A fitted model's guesses for possibly hypothetical materials.

Task: estimate the ML-r²SCAN result for dilute-limit Ni incorporation in hexagonal Hf (space group P63/mmc).
Answer: heat of solution with respect to the pure elemental solute 0.69 eV

Q: What does ML-r2SCAN on a learned potential's paths give for B vacancy migration in tetragonal TiFe2B6Rh3 (space group P4/nmm) (path: the easiest)?
A: The migration energy is 1.07 eV.

Task: estimate the ML-r²SCAN result for a (010)-oriented orthorhombic Y2In3Sn surface (space group Pmm2).
Answer: surface energy per unit area 0.70 J m⁻²

Q: What does ML-r2SCAN with HSE06 band edges give for AlN(000-1) contacted by ScPt (remark: this method failed a lab check)?
A: The n-type Schottky barrier height is 2.29 eV.

Task: estimate the ML-r2SCAN+rVV10 result for a (112)-oriented tetragonal GaInP2 surface (space group P-4m2).
Answer: VBM depth below vacuum 5.46 eV

Task: estimate the ML-r2SCAN+rVV10 result for amorphous N75Al25 oxide (remark: a learned potential made the glass).
Answer: Young modulus 44.3 GPa

Q: What does ML-r²SCAN give for monoclinic K3NaSbCl7 (space group P2/c)?
A: The estimated VBM–CBM gap is 3.59 eV.

Task: estimate the ML-DD-RSH-CAM result for interstitial N in monoclinic LaMoN3 (space group P21/m) (remark: further charges may be stable).
Answer: (+1/0) CTL above the VBM 1.54 eV